Estimates for ideal, clean interfaces

## CaAg(010)/Fe4N(111) junction
ML-estimated r2SCAN+rVV10 results
work per unit area to separate the interface into two free surfaces: 2.2 J m⁻²

## NaHoS2(0001)/YPO4(100) junction
ML-estimated r2SCAN+rVV10 results
work per unit area to separate the interface into two free surfaces: 0.44 J m⁻²

## P42/nmc ZrO2(100) on F-43m BN(110)
ML-estimated r2SCAN+rVV10 results
work per unit area to separate the interface into two free surfaces: 2.4 J m⁻²

## VP(10-10)/Ti5Si4(101) junction
ML-estimated r2SCAN+rVV10 results
work per unit area to separate the interface into two free surfaces: 3.3 J m⁻²

## ZrGe(110)/Mo2B(001) junction
ML-estimated r2SCAN+rVV10 results
work per unit area to separate the interface into two free surfaces: 3.65 J m⁻²

## Rh2P(100)/ScPt3(110) junction
ML-estimated r2SCAN+rVV10 results
work per unit area to separate the interface into two free surfaces: 4.11 J m⁻²

## I4/mmm In(110) on Fd-3m LaRh2(111)
ML-estimated r2SCAN+rVV10 results
work per unit area to separate the interface into two free surfaces: 2.63 J m⁻²

## Ba2HfS4(001)/Sr2Si(100) junction
ML-estimated r2SCAN+rVV10 results
work per unit area to separate the interface into two free surfaces: 0.93 J m⁻²

## cubic GaN(110)/BeO2H2(001) junction
ML-estimated r2SCAN+rVV10 results
work per unit area to separate the interface into two free surfaces: 1.96 J m⁻²

## R-3m Ca2PI(0001) on F-43m ZnS(111)B
ML-estimated r2SCAN+rVV10 results
work per unit area to separate the interface into two free surfaces: 0.2 J m⁻²

## Sb2Te3(0001)/BaAgSb(0001) junction
ML-estimated r2SCAN+rVV10 results
work per unit area to separate the interface into two free surfaces: 0.48 J m⁻²

## Pm-3n Nb3Sn(100) on I-4 ZnGa2S4(100)
ML-estimated r2SCAN+rVV10 results
remark: this method failed a lab check: work of separation
work per unit area to separate the interface into two free surfaces: 1.97 J m⁻²

## P63/mmc ScTe(10-13) on Im-3m Ta(110)
ML-estimated r2SCAN+rVV10 results
work per unit area to separate the interface into two free surfaces: 2.48 J m⁻²

## B6P(01-12)/Ba2TiO4(010) junction
ML-estimated r2SCAN+rVV10 results
work per unit area to separate the interface into two free surfaces: 1.11 J m⁻²

## Fd-3m LaRh2(100) on Im-3m Fe(110)
ML-estimated r2SCAN+rVV10 results
work per unit area to separate the interface into two free surfaces: 3.44 J m⁻²

## I41/amd Mo2N(001) on P-4m2 Ga2AsP(100) [zincblende (110)]
ML-estimated r2SCAN+rVV10 results
remark: this method failed a lab check: work of separation
work per unit area to separate the interface into two free surfaces: 1.85 J m⁻²

## Fm-3m YH2(110) on P2/c GdTaO4(001)
ML-estimated r2SCAN+rVV10 results
remark: this method failed a lab check: work of separation
work per unit area to separate the interface into two free surfaces: 1.62 J m⁻²

## Sc5Si3(10-10)/CuInS2(110) junction
ML-estimated r2SCAN+rVV10 results
remark: this method failed a lab check: work of separation
work per unit area to separate the interface into two free surfaces: 2.46 J m⁻²

## PbTe(111)/La2O2S(0001) junction
ML-estimated r2SCAN+rVV10 results
work per unit area to separate the interface into two free surfaces: 0.32 J m⁻²

## YAg(100)/CaCl2(100) junction
ML-estimated r2SCAN+rVV10 results
remark: this method failed a lab check: work of separation
work per unit area to separate the interface into two free surfaces: 0.61 J m⁻²

## TbMg(111)/W2C(010) junction
ML-estimated r2SCAN+rVV10 results
work per unit area to separate the interface into two free surfaces: 3.93 J m⁻²

## P63/mmc Ti2InN(0001) on Immm K2PtS2(011)
ML-estimated r2SCAN+rVV10 results
remark: this method failed a lab check: work of separation
work per unit area to separate the interface into two free surfaces: 2.09 J m⁻²

## I-42d CuBSe2(101) on Pca21 HfO2(210)
ML-estimated r2SCAN+rVV10 results
work per unit area to separate the interface into two free surfaces: 1.28 J m⁻²

## GdAlO3(001)/PtS(101) junction
ML-estimated r2SCAN+rVV10 results
work per unit area to separate the interface into two free surfaces: 0.92 J m⁻²

## CaZn2P2(0001)/Ag3PSe4(010) junction
ML-estimated r2SCAN+rVV10 results
work per unit area to separate the interface into two free surfaces: 0.77 J m⁻²

## Pm-3m LaMg(100) on F-43m TiCoSb(110)
ML-estimated r2SCAN+rVV10 results
remark: this method failed a lab check: work of separation
work per unit area to separate the interface into two free surfaces: 2.53 J m⁻²

## A15 W(100)/Cu3NbSe4(100) junction
ML-estimated r2SCAN+rVV10 results
remark: this method failed a lab check: work of separation
work per unit area to separate the interface into two free surfaces: 2.27 J m⁻²

## P63/mmc NbSe2(0001) on I41/amd YSi2(001)
ML-estimated r2SCAN+rVV10 results
work per unit area to separate the interface into two free surfaces: 0.64 J m⁻²

## I4/mmm Y2BiO2(101) on R-3m NaErS2(0001)
ML-estimated r2SCAN+rVV10 results
remark: this method failed a lab check: work of separation
work per unit area to separate the interface into two free surfaces: 1.24 J m⁻²

## MgB2(10-11)/PtGe(001) junction
ML-estimated r2SCAN+rVV10 results
work per unit area to separate the interface into two free surfaces: 2.2 J m⁻²

## VTc(111)/TiGe2(010) junction
ML-estimated r2SCAN+rVV10 results
work per unit area to separate the interface into two free surfaces: 4.21 J m⁻²

## AlTaO4(010)/SiO2(101) (I-42d) junction
ML-estimated r2SCAN+rVV10 results
work per unit area to separate the interface into two free surfaces: 2.57 J m⁻²